## HfSi electrode on a-HfO₂, with 2 interfacial O atoms per nm²
ML-r2SCAN meta-GGA results
remark: a learned potential made the glass; this method failed a lab check
EWF: 3.84 eV